A fitted model's guesses for materials that may not exist:

When the (310) face of titanium vanadium oxide (TiV2O7) [Cmmm] (from the bulk band edges) is calculated with ML-DFT-HSE06, the ionization potential is 9.15 eV. We ran ML-DFT-r2SCAN on amorphous La32Si26Y24Ga18 oxide (remark: a learned potential made the glass) and found that its predicted gap with tail states is 4.26 eV. We ran ML-DFT-r2SCAN on the Ta host with V solute at T = 600 K and found that its free energy of segregation to grain boundaries is -0.36 eV. When the (013) face of calcium tin oxide (CaSn2O3) [Pnma] is calculated with ML-DFT-r2SCAN, the surface energy is 0.44 J/m2. We ran ML-r²SCAN+rVV10 on NbP(001) [I4_1md] on SrCO3(101) [Pnma] (remark: this method failed a lab check) and found that its work of separation is 0.93 J/m². We ran ML-r²SCAN+rVV10 on Li(100) [Im-3m] on BiAlO3(11-20) [R3c] (remark: this method failed a lab check) and found that its work of separation is 2.76 J/m². We ran ML-r²SCAN with HSE06 band edges on interstitial H in Y4Cu6MnS10 [P-1] (remark: further charges may be stable) and found that its transition level above valence band (+1/0) is 1.25 eV. We ran ML-r²SCAN with HSE06 band edges on Au on Cu's site in AuCuGa2O4 [P-6m2] (in the growth that favours it most) (remark: further charges may be stable) and found that its formation energy with Fermi level in mid gap is 0.44 eV.